Learned estimates of DFT results for materials that may not exist:

glassy tungsten titanium oxide (Ti/(W+Ti) = 0.23)
functional: ML-r²SCAN with HSE06's shift
remark: a learned potential made the glass; this method failed a lab check
estimated Tauc optical gap: 4.01 eV

glassy Si-B-W-O-N (cation ratio Si:B:W = 74:21:5, N/(N+O) = 0.5)
functional: ML-r²SCAN with HSE06's shift
remark: a learned potential made the glass; this method failed a lab check
estimated Tauc optical gap: 4.27 eV

glassy AlInZnNbOx (Al:In:Zn:Nb = 63:15:13:9)
functional: ML-r²SCAN with HSE06's shift
remark: a learned potential made the glass; this method failed a lab check
estimated Tauc optical gap: 4.29 eV

glassy Ge–As–Sb–Se (19 at.% Ge, 9 at.% As, 8 at.% Sb and 64 at.% Se)
functional: ML-r²SCAN with HSE06's shift
remark: a learned potential made the glass; this method failed a lab check
estimated Tauc optical gap: 1.67 eV

glassy Hf-La-O-N (cation ratio Hf:La = 59:41, N/(N+O) = 0.24)
functional: ML-r²SCAN with HSE06's shift
remark: a learned potential made the glass; this method failed a lab check
estimated Tauc optical gap: 3.69 eV

glassy AlSiHfOx (Al:Si:Hf = 50:27:23)
functional: ML-r²SCAN with HSE06's shift
remark: a learned potential made the glass; this method failed a lab check
estimated Tauc optical gap: 6.05 eV

glassy Si–Te–Se (7 at.% Si, 71 at.% Te and 22 at.% Se)
functional: ML-r²SCAN with HSE06's shift
remark: a learned potential made the glass; this method failed a lab check
estimated Tauc optical gap: 0.65 eV

glassy Sb–B–Se–S (12 at.% Sb, 5 at.% B, 6 at.% Se and 77 at.% S)
functional: ML-r²SCAN with HSE06's shift
remark: a learned potential made the glass; this method failed a lab check
estimated Tauc optical gap: 1.90 eV

amorphous Fe36La33Sc31 oxide
functional: ML-r²SCAN with HSE06's shift
remark: a learned potential made the glass; this method failed a lab check
estimated Tauc optical gap: 4.42 eV

amorphous Y60Ti29Si11 oxide
functional: ML-r²SCAN with HSE06's shift
remark: a learned potential made the glass; this method failed a lab check
estimated Tauc optical gap: 4.57 eV

glassy ZnSiSnInOx (Zn:Si:Sn:In = 35:23:21:21)
functional: ML-r²SCAN with HSE06's shift
remark: a learned potential made the glass; this method failed a lab check
estimated Tauc optical gap: 2.87 eV

glassy Hf-Al-Zr-O-N (cation ratio Hf:Al:Zr = 40:31:29, N/(N+O) = 0.5)
functional: ML-r²SCAN with HSE06's shift
remark: a learned potential made the glass; this method failed a lab check
estimated Tauc optical gap: 3.33 eV

amorphous Ga55Hf24Sr11La10 oxide
functional: ML-r²SCAN with HSE06's shift
remark: a learned potential made the glass; this method failed a lab check
estimated Tauc optical gap: 4.54 eV

amorphous P57Cu28Al15 oxide
functional: ML-r²SCAN with HSE06's shift
remark: a learned potential made the glass; this method failed a lab check
estimated Tauc optical gap: 4.70 eV

glassy boron aluminum oxide (B0.72Al0.28O1.5)
functional: ML-r²SCAN with HSE06's shift
remark: a learned potential made the glass; this method failed a lab check
estimated Tauc optical gap: 7.27 eV

glassy Te-Hf-O (cation ratio Te:Hf = 77:23)
functional: ML-r²SCAN with HSE06's shift
remark: a learned potential made the glass; this method failed a lab check
estimated Tauc optical gap: 3.68 eV

glassy Sb–Te–Se (63 at.% Sb, 23 at.% Te and 14 at.% Se)
functional: ML-r²SCAN with HSE06's shift
remark: a learned potential made the glass; this method failed a lab check
estimated Tauc optical gap: 0.37 eV

glassy Ge–Te–S (49 at.% Ge, 17 at.% Te and 34 at.% S)
functional: ML-r²SCAN with HSE06's shift
remark: a learned potential made the glass; this method failed a lab check
estimated Tauc optical gap: 0.65 eV

glassy Te–Se (43 at.% Te and 57 at.% Se)
functional: ML-r²SCAN with HSE06's shift
remark: a learned potential made the glass; this method failed a lab check
estimated Tauc optical gap: 0.74 eV

amorphous Si79Ba21 oxynitride with 53% N
functional: ML-r²SCAN with HSE06's shift
remark: a learned potential made the glass; this method failed a lab check
estimated Tauc optical gap: 4.66 eV

glassy Si-B-Mg-Al-O-N (cation ratio Si:B:Mg:Al = 71:13:12:4, N/(N+O) = 0.43)
functional: ML-r²SCAN with HSE06's shift
remark: a learned potential made the glass; this method failed a lab check
estimated Tauc optical gap: 5.24 eV

amorphous Al64Mg20Ca12B4 oxide
functional: ML-r²SCAN with HSE06's shift
remark: a learned potential made the glass; this method failed a lab check
estimated Tauc optical gap: 5.32 eV

glassy BaSiHfOx (Ba:Si:Hf = 54:29:17)
functional: ML-r²SCAN with HSE06's shift
remark: a learned potential made the glass; this method failed a lab check
estimated Tauc optical gap: 5.42 eV

glassy AlSnSiOx (Al:Sn:Si = 44:36:20)
functional: ML-r²SCAN with HSE06's shift
remark: a learned potential made the glass; this method failed a lab check
estimated Tauc optical gap: 3.61 eV